crystal  theory  remark  estimated Tauc gap energy E<sub>T</sub> [eV]
Si<sub>22.3</sub>Ba<sub>18.2</sub>O<sub>53</sub>N<sub>6.5</sub> glass  ML-r2SCAN with HSE06's shift  a learned potential made the glass; this method failed a lab check  5.12
Si<sub>23.8</sub>B<sub>15.9</sub>O<sub>38</sub>N<sub>22.3</sub> glass  ML-r2SCAN with HSE06's shift  a learned potential made the glass; this method failed a lab check  5.32
germanium-arsenic-tellurium-selenium glass (25 at.% Ge, 21 at.% As, 41 at.% Te and 13 at.% Se)  ML-r2SCAN with HSE06's shift  a learned potential made the glass; this method failed a lab check  0.73
antimony-tellurium-sulfur glass (27 at.% Sb, 25 at.% Te and 48 at.% S)  ML-r2SCAN with HSE06's shift  a learned potential made the glass; this method failed a lab check  0.99
amorphous Ta62Zr21La14Ge3 oxide  ML-r2SCAN with HSE06's shift  a learned potential made the glass; this method failed a lab check  4.82
amorphous Al54Hf27Si19 oxynitride with 28% N  ML-r2SCAN with HSE06's shift  a learned potential made the glass; this method failed a lab check  4.47
amorphous Co58Ta42 oxide  ML-r2SCAN with HSE06's shift  a learned potential made the glass; this method failed a lab check  4.25
Ta-Ti-Zr-O glass (cation ratio Ta:Ti:Zr = 54:39:7)  ML-r2SCAN with HSE06's shift  a learned potential made the glass; this method failed a lab check  4.29
Hf-Al-O glass (cation ratio Hf:Al = 63:37)  ML-r2SCAN with HSE06's shift  a learned potential made the glass; this method failed a lab check  5.65
(Al<sub>0.45</sub>Bi<sub>0.33</sub>Ga<sub>0.22</sub>)<sub>2</sub>O<sub>3</sub> glass  ML-r2SCAN with HSE06's shift  a learned potential made the glass; this method failed a lab check  3.80
Ba-Al-Ta-O glass (cation ratio Ba:Al:Ta = 71:20:9)  ML-r2SCAN with HSE06's shift  a learned potential made the glass; this method failed a lab check  4.40
Zr-Ga-O glass (cation ratio Zr:Ga = 61:39)  ML-r2SCAN with HSE06's shift  a learned potential made the glass; this method failed a lab check  5.09
Nb-Ga-O glass (cation ratio Nb:Ga = 62:38)  ML-r2SCAN with HSE06's shift  a learned potential made the glass; this method failed a lab check  4.35
silver-phosphorus-selenium glass (41 at.% Ag, 4 at.% P and 55 at.% Se)  ML-r2SCAN with HSE06's shift  a learned potential made the glass; this method failed a lab check  0.93
amorphous Ta34Co30Ag22Y14 oxide  ML-r2SCAN with HSE06's shift  a learned potential made the glass; this method failed a lab check  4.01
barium-selenium-sulfur glass (7 at.% Ba, 77 at.% Se and 16 at.% S)  ML-r2SCAN with HSE06's shift  a learned potential made the glass; this method failed a lab check  1.53